Neural-network predictions for possibly hypothetical materials (not calculations).

We ran ML-r2SCAN+rVV10 on BaSn2As2 (P42mc) and found that its isochoric specific heat capacity (298 K) is 0.230 J/g·K.

When La3 Mg4 Pd9 Sc2 (P2/m) is calculated with ML-r2SCAN, the isochoric specific heat capacity (298 K) is 0.276 J/g·K.

We ran ML-r2SCAN on N1 Pt1 (Pnma) and found that its isochoric specific heat capacity (298 K) is 0.178 J/g·K.

We ran ML-r2SCAN on As3 O18 Pt3 Sc1 Y2 (P4₂nm) and found that its isochoric specific heat capacity (298 K) is 0.368 J/g·K.

When Ag2 Al1 Cd3 (P6₃/mmc) is calculated with ML-r2SCAN, the isochoric specific heat capacity (298 K) is 0.253 J/g·K.

We ran ML-r2SCAN on Ag2 B1 Ga1 O16 Te4 (Cm) and found that its isochoric specific heat capacity (298 K) is 0.412 J/g·K.

When Ag1 Al1 O2 (I4̄2d) is calculated with ML-r2SCAN+rVV10, the isochoric specific heat capacity (298 K) is 0.448 J/g·K.

We ran ML-r2SCAN on Ga1 Sn1 Ti1 (F4̄3m) and found that its isochoric specific heat capacity (298 K) is 0.303 J/g·K.

We ran ML-r2SCAN on Y1 Zn2 (I4/mmm) and found that its isochoric specific heat capacity (298 K) is 0.331 J/g·K.

When Bi5 O12 Y3 (I4̄3m) is calculated with ML-r2SCAN, the isochoric specific heat capacity (298 K) is 0.278 J/g·K.

When Ce1 Rb2 S3 (C2/m) is calculated with ML-r2SCAN, the isochoric specific heat capacity (298 K) is 0.350 J/g·K.

We ran ML-r2SCAN+rVV10 on Ga1 Rb3 S3 (P2₁/c) and found that its isochoric specific heat capacity (298 K) is 0.389 J/g·K.